Ca₃FeAgO₇ (space group Cmc2₁, No. 36) was studied in ML-r²SCAN+U, where its electron effective mass m* equals 1.9 m_0.